# Estimates from a network trained on simulations for materials that may not exist (not calculations)

ML-r2SCAN predicts that Ir2CuAu [P4mm] has a plasma frequency of 5.07 eV.

ML-r2SCAN+rVV10 gives PdSe₄Zr [C2/m] a plasma frequency of 1.14 eV.

ML-r2SCAN+rVV10 gives La₄Pt₃Sb₈ [P4̄m2] a plasma frequency of 3.79 eV.

ML-r2SCAN+rVV10 gives RbHf4S8 [Cm] a plasma frequency of 2.06 eV.

ML-r2SCAN gives HfS₆V₃ [P6₃22] a plasma frequency of 0.50 eV.

ML-r2SCAN predicts that La₃Pd₄ [Cmcm] has a plasma frequency of 2.65 eV.

ML-r2SCAN predicts that Cu₂RhSc [P6₃mc] has a plasma frequency of 3.73 eV.

ML-r2SCAN predicts that AlGe₄In₂Pt₃ [P4̄m2] has a plasma frequency of 4.91 eV.

ML-r2SCAN gives Ca4ZnIn3 [P4/mmm] a plasma frequency of 5.53 eV.

ML-r2SCAN predicts that Co₂CrGa Heusler alloy has a plasma frequency of 2.87 eV.

ML-r2SCAN predicts that Ti2AuGa3 [Fmmm] has a plasma frequency of 2.54 eV.

ML-r2SCAN predicts that Pd9AgBi2 [P4/mmm] has a plasma frequency of 2.67 eV.

ML-r2SCAN+rVV10 predicts that Ba₃Cu₂PdPt₂Sr₉ [C2/m] has a plasma frequency of 1.86 eV.

ML-r2SCAN gives Ag₆Hf₂Ru₃Y₂Zn₁₂ [P4/nmm] a plasma frequency of 3.29 eV.

ML-r2SCAN gives AgCa₄Ga [P4/mcc] a plasma frequency of 3.14 eV.

ML-r2SCAN predicts that Zr5Co6Pt [Immm] has a plasma frequency of 2.84 eV.